crystal, space group, case, functional, migration barrier [eV]
Ba₄CeO₆, #167, "migration of the Ba vacancy, ion charge: 2, path: the easiest", ML-HSE06 on a learned potential's paths, 1.3
ordered Sr₀.₅Ca₀.₅ScCuTe₃, #2, "Cu interstitial migration, ion charge: 1, path: the easiest", ML-HSE06 on a learned potential's paths, 0.5
Sn₃Bi₂As₆, #166, "migration of the As vacancy, path: the easiest", ML-r2SCAN+rVV10 on a learned potential's paths, 0.8
Sr₃Bi₈CdO₂₄, #162, "migration of the Sr vacancy, ion charge: 2, path: the easiest", ML-HSE06 on a learned potential's paths, 2.5
Cu₂CoCdS₄, #121, "Cu interstitial migration, ion charge: 1, path: the easiest", ML-r2SCAN on a learned potential's paths, 0.2
Ba₂Ti₇O₁₆, #148, "migration of the Ba vacancy, ion charge: 2, path: the easiest", ML-HSE06 on a learned potential's paths, 1.4
W₂B₃, #63, "migration of the B vacancy, path: the easiest", ML-r2SCAN on a learned potential's paths, 1.0
Na5In5Te4S6, Pnnm, "Na migration by the vacancy mechanism, charge: 1, path: the easiest", ML-r2SCAN on a learned potential's paths, 0.5
Ba4SmAl2RhO10, P-1, "Ba migration by the interstitial mechanism, charge: 2, path: the easiest", ML-r2SCAN on a learned potential's paths, 0.7
MgTeO₃, #148, "Mg interstitial migration, ion charge: 2, path: the easiest", ML-r2SCAN+U on a learned potential's paths, 1.2
C10H12N4O, Cc, "O migration by the vacancy mechanism, charge: -2, path: the easiest", ML-r2SCAN on a learned potential's paths, 1.3
W₂C, #140, "migration of the W vacancy, path: the easiest", ML-r2SCAN on a learned potential's paths, 2.9
MoGe₂, #225, "Ge interstitial migration, path: the easiest", ML-r2SCAN on a learned potential's paths, 0.4
W₄Ni₃O₈, #139, "W interstitial migration, ion charge: 3, path: the easiest", ML-r2SCAN+U on a learned potential's paths, 1.6
RbTaO3, R3m, "Rb migration by the interstitial mechanism, charge: 2, path: the easiest", ML-HSE06 on a learned potential's paths, 0.3
V₂SbO₆, #102, "migration of the Sb vacancy, ion charge: 2, path: the easiest", ML-r2SCAN+U on a learned potential's paths, 2.5